Machine-learning estimates, not calculations

formula & symmetry & case & method & result \\
\hline
rutile SnO2 & P42/mnm & complex of Mg in place of one Sn atom and a vacant Sn site & estimated HSE06 & fixed-charge binding energy (q = +1) 2.1 eV \\
bixbyite In2O3 & Ia-3 & arsenic on the oxygen site next to substitutional gallium on the indium sublattice & ML-HSE06 & binding energy (positive if they attract) (Fermi level at the conduction band's bottom) 0.55 eV \\
α-Al2O3 & - & As replacing an O atom paired with La at an Al site & ML-HSE06 & association energy for As_O(0) + La_Al(0) → As_O–La_Al(0) 0.54 eV \\
hexagonal La2O3 & - & Mg on the La sublattice paired with the Fe_i defect at nearest-neighbour distance & ML-estimated HSE06 & pair binding energy (Mg_La(-1) + Fe_i(+4) → Mg_La–Fe_i(+3)) 1.64 eV \\
β-Si3N4 & - & Zr_Si-K_i pair & ML-HSE06 & Fermi-level-dependent binding energy at the conduction band's bottom 0.18 eV \\
zinc-blende InP & - & Se_P substitution next to an extra, interstitial F atom & ML-predicted HSE06 & binding energy evaluated at the conduction band's bottom 0.43 eV \\
diamond cubic Si & - & substitutional Al on the Si site as a nearest neighbour of an interstitial Cl atom & ML-HSE06 & pair binding energy for a Fermi level at mid-gap 1 eV \\
w-AlN & - & nearest-neighbor pair of a Li_i interstitial and a Be_Al substitution & estimated HSE06 & binding energy (attraction positive) for Be_Al(0) + Li_i(+1) → Be_Al–Li_i(+1) 0.47 eV \\
wurtzite GaN & P63mc & Cl on N's site next to interstitial Li & ML-HSE06 & binding energy (positive if they attract) (between neutral defects) 0.22 eV \\
monoclinic HfO2 & P21/c & Y_Hf-Fe_i pair & ML-estimated HSE06 & binding energy (positive if they attract) (Y_Hf(-1) + Fe_i(+1) → Y_Hf–Fe_i(0)) 0.42 eV \\
sinoite (Si2N2O) & - & Be-on-Si substitution as a nearest neighbour of the P_O substitutional defect & estimated HSE06 & binding energy for Be_Si(-1) + P_O(+1) → Be_Si–P_O(0) 3.17 eV \\
cubic Sc2O3 & Ia-3 & 1NN complex of interstitial N with a single S atom replacing O & ML-HSE06 & pair binding energy for a Fermi level at the conduction band's bottom 0.38 eV \\
SiGe, ordered as zinc blende (the real alloy is random) & - & interstitial F and S occupying one Si site on neighbouring sites & estimated HSE06 & binding energy of the pair in charge state +1 0.98 eV \\
tetragonal SrTiO3 & - & Sn-on-Ti substitution next to one Na atom in an interstitial position & ML-estimated HSE06 & binding energy for E_F pinned at the conduction band's bottom -0.12 eV \\
α-quartz SiO2 & - & nearest-neighbour pair of an extra Be atom between lattice sites and the Hf-on-Si substitution & surrogate HSE06 & binding energy of the 0 complex 0.61 eV \\
2H-MoS2 & P63/mmc & substitutional K on the Mo sublattice next to N substituting for S & ML-HSE06 & binding energy evaluated at the conduction band's bottom -0.41 eV \\